Neural-network predictions (not first-principles results).

monoclinic In₂Ge₂O₇ (C2/m), (111) surface; ML-r2SCAN; ionization potential: 7.4 eV
In3AlP4 (I-42m), (102) surface; ML-r²SCAN+rVV10; ionization potential: 5.6 eV